Approximate values: calculated results with some random noise added.

Going by approximate PBE0, the (+/−) thermodynamic transition level above the valence band edge for a lanthanum–oxygen divacancy (VLa–VO) in hexagonal La2O3 (remark: the host may rearrange around v_La–v_O(+1)) should be about 1.40 eV.
For reference, the approximate PBE0 (0/2−) thermodynamic transition level above the valence band edge for the P–P complex (PSi–PSi) in sinoite (Si2N2O) is 6.1 eV.
When the Fe–vacancy complex (FeGa–VN) in wurtzite GaN is treated with approximate HSE06 hybrid DFT, the (3+/2+) thermodynamic transition level above the valence band edge is -0.4 eV.
[approximate HSE06 hybrid DFT] The (2+/+) thermodynamic transition level above the valence band edge for the C–F complex (CO–FO) in ferroelectric orthorhombic HfO2 is about 2.36 eV.
The (2+/+) thermodynamic transition level above the valence band edge for a selenium–zinc divacancy (VSe–VZn) in sphalerite ZnSe (remark: the host may rearrange around v_Se–v_Zn(+2)), according to approximate HSE06 hybrid DFT, is 0.0 eV.
With approximate HSE06 hybrid DFT, the (0/−) thermodynamic transition level above the valence band edge for C on N's site next to C on N's site in BN (F-43m) is about 1.90 eV.
Result for the N–S complex (NO–SO) in monoclinic HfO2 (P21/c) (remark: the host may rearrange around N_O–S_O(+3); a level of N_O–S_O may be missing), approximate r2SCAN meta-GGA level, (3+/+) thermodynamic transition level above the valence band edge: 0.70 eV.
With the approximate HSE06 hybrid DFT functional, the (2+/0) thermodynamic transition level above the valence band edge for the Si–vacancy complex (SiHf–VO) in HfSiO4 (I41/amd) works out to 3.6 eV.
[approximate HSE06 hybrid DFT] The (+/2−) thermodynamic transition level above the valence band edge for an oxygen–titanium divacancy (VO–VTi) in rutile TiO2 (P42/mnm) (remark: sensitive to the host's soft mode; the host may rearrange around v_O–v_Ti(+1)) is about 1.0 eV.
